Estimated by a model fitted to DFT

monoclinic HfO2 (space group P21/c), substitutional lithium on the hafnium sublattice paired with lutetium replacing a hafnium atom; ML-estimated HSE06; binding energy of the +2 complex 0.83 eV
rutile GeO2, Ge vacancy beside Ta at a Ge site; ML-estimated HSE06; binding energy of the 0 complex 1.58 eV
β-Si3N4, complex of a P atom occupying a Si site and Sn on the Si site; ML-estimated HSE06; neutral complex dissociation energy 0.45 eV
α-Al2O3, Si on Al's site next to interstitial Cl; ML-predicted HSE06; binding energy for Si_Al(+1) + Cl_i(0) → Si_Al–Cl_i(+1) 0.27 eV
InGaZnO4 (space group P2/m), nearest-neighbor pair of substitutional tin on the gallium sublattice and hafnium on the gallium site, an ordered alloy; ML-estimated HSE06; binding energy of the neutral pair -0.26 eV
diamond cubic Si (space group Fd-3m), interstitial Si as a nearest neighbour of one Cr atom in an interstitial position; ML-predicted HSE06; energy released by the reaction Cr_i(+1) + Si_i(0) → Cr_i–Si_i(+1) 1.56 eV
2H-AlN, Ga on N's site next to Sr on Al's site; surrogate HSE06; binding energy of the complex formed via Ga_N(+4) + Sr_Al(0) → Ga_N–Sr_Al(+4) 3.21 eV
4H-SiC, Al on the C site paired with an extra, interstitial N atom; estimated HSE06; binding energy associated with Al_C(0) + N_i(+1) → Al_C–N_i(+1) 1.69 eV
wurtzite ZnO, complex of a Ga atom occupying a Zn site and interstitial Cr; surrogate HSE06; defect-pair binding energy for Ga_Zn(+1) + Cr_i(+3) → Ga_Zn–Cr_i(+4) -1.52 eV
monoclinic ZrO2 (space group P21/c), oxygen vacancy paired with an extra, interstitial cobalt atom; ML-estimated HSE06; binding energy of the +3 complex 0.18 eV
zinc-blende GaAs, Ba substituting for Ga paired with Zr in place of one Ga atom; estimated HSE06; neutral complex dissociation energy 1.38 eV
alpha-quartz SiO2 (space group P3221), Zn substituting for Si paired with an extra, interstitial H atom; estimated HSE06; pair binding energy for a Fermi level at the conduction band's bottom -1.29 eV